Surrogate-model predictions

Q: What does ML-estimated r²SCAN+rVV10 give for the orthorhombic Sr2Ge (001)/rhombohedral NaTmS2 (10-14) interface?
A: The work of interfacial separation is 0.9 J m⁻².

Q: What does ML-estimated r²SCAN+rVV10 give for Fm-3m Cu(111) on Pm-3m YbHg(100)?
A: The work of interfacial separation is 2.6 J m⁻².

Task: estimate the ML-estimated r²SCAN+rVV10 result for the Ti-terminated Ti2SnC (0001)–Ni (111) interface (remark: this method has passed no lab check, and failed one on pairs that react).
Answer: work of separation (WoS) 5.3 J m⁻²

Q: What does ML-estimated r²SCAN+rVV10 give for the hexagonal Ti3Se4 (10-10)/orthorhombic antiperovskite Sr3SiO (100) interface (remark: this method failed a lab check: work of separation)?
A: The work of interfacial separation is 1.3 J m⁻².

Q: What does ML-estimated r²SCAN+rVV10 give for the tetragonal Sn (101)/orthorhombic Ca3SiO (110) interface (remark: this method failed a lab check: work of separation)?
A: The work of interfacial separation is 1.3 J m⁻².

Task: estimate the ML-estimated r²SCAN+rVV10 result for the SiC (111)B (F-43m)/trigonal SnS2 (0001) interface.
Answer: work of interfacial separation 0.6 J m⁻²

Task: estimate the ML-estimated r²SCAN+rVV10 result for the CaFe2O4-type SrIn2O4 (001)/cubic SrS (100) interface.
Answer: work of interfacial separation 0.9 J m⁻²

Task: estimate the ML-estimated r²SCAN+rVV10 result for the fcc Ni (100)/trigonal HfSe2 (0001) interface (remark: this method failed a lab check: work of separation).
Answer: work of interfacial separation 1.4 J m⁻²

Task: estimate the ML-estimated r²SCAN+rVV10 result for Pnma NiSi(011) on I41/amd Sn(110).
Answer: work of interfacial separation 1.8 J m⁻²

Q: What does ML-estimated r²SCAN+rVV10 give for the tetragonal InBi (001)/tetragonal InGaSb2 (100) [zincblende (110)] interface (remark: this method failed a lab check: work of separation)?
A: The work of interfacial separation is 0.4 J m⁻².

Q: What does ML-estimated r²SCAN+rVV10 give for Fm-3m Pd(111) on F-43m CuI(111)A (remark: this method failed a lab check: work of separation)?
A: The work of interfacial separation is 1.2 J m⁻².

Task: estimate the ML-estimated r²SCAN+rVV10 result for the orthorhombic FeAl6 (001)/hexagonal Ru7B3 (0001) interface.
Answer: work of interfacial separation 5.2 J m⁻²

Q: What does ML-estimated r²SCAN+rVV10 give for the rutile-type GeO2 (101)–Pd (001) interface (remark: this method failed a lab check: a work of adhesion's change between two substrates)?
A: The work of separation (WoS) is 1.6 J m⁻².

Task: estimate the ML-estimated r²SCAN+rVV10 result for the bcc Li (100)/orthorhombic TiGe2 (111) interface.
Answer: work of interfacial separation 1.8 J m⁻²

Q: What does ML-estimated r²SCAN+rVV10 give for Pm-3m TmIn3(110) on P63/mmc Ti(0001)?
A: The work of interfacial separation is 2.9 J m⁻².

Task: estimate the ML-estimated r²SCAN+rVV10 result for the hexagonal MoSe2 (0001)/rhombohedral Al4C3 (0001) interface.
Answer: work of interfacial separation 0.6 J m⁻²